Estimated by a model fitted to DFT

According to surrogate r2SCAN+rVV10, P-Ti3AlC (110)/PuBr3-type DyCl3 (010) (remark: this method failed a lab check: work of separation) has a separation work of 1.37 J/m^2. According to surrogate r2SCAN+rVV10, Fm-3m HfN(100) on Fm-3m Tl2PtCl6(100) (remark: this method failed a lab check: work of separation) has a separation work of 0.95 J/m^2. According to surrogate r2SCAN+rVV10, rhombohedral Ni3S2 (10-11)/tetragonal PrOI (001) (remark: this method failed a lab check: work of separation) has a separation work of 0.53 J/m^2. At the surrogate r2SCAN+rVV10 level, Pt(111) on C-ended W2C(110) (ζ-Fe2N structure) (remark: this method has passed no lab check, and failed one on pairs that react) shows an ideal work of separation (W_sep) of 3.83 J/m^2. At the surrogate r2SCAN+rVV10 level, WC-type ZrTe (10-10)/cubic PbSe (110) (remark: this method failed a lab check: work of separation) shows a separation work of 0.42 J/m^2. According to surrogate r2SCAN+rVV10, cubic CsAu (100)/hexagonal NaO (10-10) has a separation work of 0.79 J/m^2. At the surrogate r2SCAN+rVV10 level, face-centered cubic Th (111)/cubic ZnTe (110) (remark: this method failed a lab check: work of separation) shows a separation work of 1.49 J/m^2. According to surrogate r2SCAN+rVV10, cubic KMgF3 (100)/tetragonal ZnGeAs2 (100) has a separation work of 0.48 J/m^2.